# A fitted model's guesses for materials that may not exist

an ML model of a dielectric-dependent hybrid with spin–orbit coupling run on PbSn0.5Ti0.5O3/Ba0.5Pb0.5TiO3 on LaScO3(001) (remark: this method failed a lab check) finished: ΔE_v (PbSn0.5Ti0.5O3 relative to Ba0.5Pb0.5TiO3) = 0.01 eV
ML-r2SCAN+rVV10 run on orthorhombic Sr2InO5B (201) surface [#55] finished: ionization potential (IP) = 4.73 eV
ML-r2SCAN+rVV10 with HSE06 band edges run on orthorhombic Dy2ZnTe4 [#29], interstitial Dy (remark: further charges may be stable; 4f levels left out) finished: ε(0/+1) − E_v = 1.33 eV
ML-r2SCAN with HSE06 band edges run on AuIn2 on InP(001) (remark: this method failed a lab check) finished: n-type barrier height = 0.46 eV
ML-r2SCAN run on tetragonal Cd3CuPd5 [#107] finished: incompressibility = 141 GPa
ML-r2SCAN+rVV10 run on Bi2(RuO3)2(RuO4) [C2/c], (310) surface finished: ionization potential (IP) = 5.78 eV
ML-r2SCAN run on orthorhombic CrSrKC3NO4 [#26] finished: hole effective mass m_h* = 8.3 m0
ML-r2SCAN run on cubic Mn6Mg4RbO15 (211) surface [#229] finished: work function Φ = 4.46 eV
ML-PBEsol run on orthorhombic TlMg3Ge [#62] finished: resistivity ρ at 300 K = 32.6 μΩ·cm
ML-r2SCAN+rVV10 run on rhombohedral TeTaNbO7 [#160] finished: formation energy per atom = -2.39 eV/atom
ML-r2SCAN run on trigonal Al3Pt2Y5 [#156] finished: ħω_p (r²SCAN) = 2.12 eV
ML-HSE06 run on In3Ga3As2Te6 [P2] finished: estimated E_gap = 0.97 eV
ML-r2SCAN+rVV10 with HSE06 band edges run on trigonal La2O2Se(0001)/cubic RbBr(100) heterointerface finished: ΔE_v (La2O2Se relative to RbBr) = 2.15 eV
ML-r2SCAN run on Tc3Sn on a-ZrO2 (remark: a learned potential made the glass) finished: unrelaxed work of separation = 0.86 J m⁻²
ML-r2SCAN+rVV10 run on glassy Ta–As–Se (23 at.% Ta, 34 at.% As and 43 at.% Se) (remark: a learned potential made the glass) finished: density = 6.46 g/cm3
ML-r2SCAN with HSE06 band edges run on BaSO4 [Pnma], Li on Ba's site, in the growth that favours it most (remark: further charges may be stable) finished: formation energy ΔE_f with the Fermi level at the center of the bandgap = -0.77 eV
ML-r2SCAN+rVV10 run on amorphous Ge10Sb9Se81 (remark: a learned potential made the glass) finished: density = 4.44 g/cm3
ML-r2SCAN, quasi-harmonic to first order run on TmAgO2 [R-3m] finished: α_V/3 at 300 K (r2SCAN) = 3.4 ×10⁻⁶ K⁻¹
ML-r2SCAN run on a-SiO2/a-HfO2 (oxide layer: 50% Ce + 50% Ga) (remark: a learned potential made the glass; this method failed a lab check; the HfO2 is largely crystalline) finished: change in threshold voltage = -0.279 V
ML-r2SCAN+rVV10 run on Ag(001)–Si-terminated CoSi(111) interface (remark: this method failed a lab check) finished: reversible work per unit area to separate the interface into two free surfaces = 2.29 J m⁻²
ML-r2SCAN+rVV10 run on glassy As–Te–Se–S (17 at.% As, 51 at.% Te, 20 at.% Se and 12 at.% S) (remark: a learned potential made the glass) finished: density = 4.99 g/cm3
ML-r2SCAN+U and HSE06 run on Ca2InMoO6 [P-1] finished: clamped-ion dielectric permittivity ε(∞) = 4.49
ML-r2SCAN run on tetragonal UNBr [#129] (remark: without LO-TO splitting) finished: highest Γ-point phonon frequency = 569 cm^-1
ML-r2SCAN+rVV10 on a learned potential's paths run on Li3Y4AgSe2S6 [C2/m], Y migration by the vacancy mechanism, charge: 2, path: the easiest finished: migration barrier = 1.35 eV
ML-r2SCAN+rVV10 on a learned potential's paths run on orthorhombic HgAgSCl [#51], Ag vacancy migration, ion charge: 1, path: the easiest finished: migration barrier = 0.20 eV
ML-r2SCAN+rVV10 run on monolayer SnO on Sc(0001) finished: unrelaxed work of separation W_sep = 1.45 J m⁻²
ML-HSE06 run on amorphous Se53Mg47 oxide (remark: a learned potential made the glass) finished: estimated E_gap (incl. tail states) = 4.53 eV
ML-r2SCAN run on Ag(BF4)Cl [P4/nmm] (remark: without LO-TO splitting) finished: highest Γ-point phonon frequency = 1086 cm^-1
ML-r2SCAN+U run on tetragonal WBiO4 [#109] (remark: without LO-TO splitting) finished: highest Γ-point phonon frequency = 820 cm^-1
ML-r2SCAN run on Y2BeO4 [Pnma] finished: r2SCAN high-frequency relative permittivity = 3.51
ML-DD-r2SCANH with spin-orbit coupling run on hexagonal MgCsAt3 [#194] finished: estimated E_gap = 3.73 eV
ML-r2SCAN+D3 run on glassy As–Sb–S (39 at.% As, 10 at.% Sb and 51 at.% S) (remark: a learned potential made the glass) finished: energy of formation per atom = -0.07 eV/atom